| Compound | Space group | System | Theory | Remark | Result |
|---|---|---|---|---|---|
| LiInSi₂N₄ | Pc | - | ML-HSE06 | - | electronic contribution to the dielectric constant 4.48 |
| amorphous Ti45Ta26La18Ba11 oxide | - | - | ML-r²SCAN with HSE06's shift | a learned potential made the glass; this method failed a lab check | predicted E_Tauc 4.40 eV |
| amorphous Ge₁₄Te₄₁Se₄₅ | - | - | ML-r²SCAN+rVV10 | a learned potential made the glass | density 4.90 g/cm^3 |
| MoO₃ (molybdenum trioxide) | Pna2₁ | F atom occupying an O lattice site (F(O)) | ML-DD-RSH-CAM | further charges may be stable | E(0/+) - E_VBM 3.30 eV |
| Sr₃Sc₈GaPd₃W | Pmc2₁ | - | ML-r2SCAN | - | ΔE_f -0.34 eV per atom |
| WRu6Al5 | Cm | - | ML-r2SCAN | - | ΔE_f -0.64 eV per atom |
| Mg2CrTi3S8 | P21/m | (10-1) surface | ML-r2SCAN | - | surface energy 0.56 J/m² |
| La₉P₃Ir₆Se₁₀S₂ | P4̄m2 | - | ML-r²SCAN+rVV10 | - | plasma frequency 2.96 eV |
| Hf₃Mg₂AlNi₁₃Sn₃ | I4mm | - | ML-r2SCAN | - | intrinsic resistivity at 300 K 35.1 uOhm cm |
| IrGa/AlN (0001) contact | - | - | ML-r2SCAN | - | interfacial energy per unit area (γ_int) 1.73 J/m² |
| Sr₃W₂O₇ (103) | I4/mmm | - | ML-r2SCAN | - | vacuum work function 2.93 eV |
| Ni₃B/InAlAs₂ (110) contact | - | - | ML-r2SCAN | - | interfacial energy per unit area (γ_int) 1.04 J/m² |
| Hf₅IrAl₂ | I4/mcm | - | ML-r2SCAN | - | predicted energy gap 0.00 eV |
| KPb₂Cl₅ (potassium lead chloride) | P2₁/c | - | ML-r²SCAN+rVV10 | - | effective mass of a hole (m*_h) 2.74 m_0 |
| LaSr₃PSe₃ | R3m | - | ML-r2SCAN | - | electronic contribution to the dielectric constant from r2SCAN 6.04 |
| AcTaO₄ | Pnma | - | ML-HSE06 | - | total (electronic + ionic) dielectric constant 36.6 |
| LaAlO3 | R-3c | interstitial Li | an ML model of the study of a defect (r²SCAN, against HSE06's band edges, with one trapped carrier's self-interaction removed) | further charges may be stable | energy of formation of the defect with the Fermi energy at the gap centre, in the growth limit that favours it 1.51 eV |
| Mn₃(TaO₄)₂ (100) | P2₁/c | - | ML-r²SCAN+U | - | surface energy 0.83 J/m² |
| CrRhSnO₆ | P4₂nm | - | ML-r²SCAN+U | - | plasma frequency 0.53 eV |
| Zr4TiRhSe4 | P1 | - | ML-r2SCAN | - | G 50 GPa |
| Cr6O | C2/c | (132) surface | ML-r2SCAN | - | vacuum work function 4.17 eV |
| Fd-3m CoCr2O4(100) on I41/amd HfSiO4(101) | - | - | ML-r²SCAN+rVV10 | this method failed a lab check | interface separation energy 2.04 J/m² |
| chalcopyrite MgGeSb₂ | - | antisite Ge on the Sb sublattice (Ge(Sb)) | ML-r²SCAN with HSE06 band edges | further charges may be stable | E(0/+) - E_VBM 0.01 eV |
| Mo₃Zn₃N | Fm3̄m | - | ML-r2SCAN | - | intrinsic resistivity at 300 K 82 uOhm cm |
| La4ZrSe3 | P2/c | - | ML-HSE06 | - | predicted energy gap 0.00 eV |
| junction between AlAs₀.₃₁₂₅P₀.₆₈₇₅ and AlAs₀.₉₃₇₅P₀.₀₆₂₅, (110) orientation, at the in-plane lattice constant of GaAs | - | - | ML-HSE06+SOC | this method failed a lab check | valence band discontinuity ΔE_v (positive if higher in AlAs₀.₃₁₂₅P₀.₆₈₇₅) -0.20 eV |
| a-ZrO₂/crystalline TaWN₂ interface | - | - | ML-r2SCAN | a learned potential made the glass; this method failed a lab check | eWF 4.40 eV |
| Ti3Ni6Ge5Au9N2 | Cmmm | - | ML-r2SCAN | - | plasma frequency 3.07 eV |
| Ni2Hf3N4 | R-3m | (0001) surface | ML-r2SCAN | - | vacuum work function 4.49 eV |
| a-SiO₂/V₃Cr interface | - | - | ML-r2SCAN | a learned potential made the glass | unrelaxed work of separation 2.38 J/m² |
| V (110) on top of YPO₄ (100) (zircon type) | - | - | ML-r²SCAN+rVV10 with HSE06 band edges | - | E_c − E_F at the interface 3.11 eV |
| V3Ir on GaN(000-1) | - | - | ML-r2SCAN | - | interfacial energy per unit area (γ_int) 1.53 J/m² |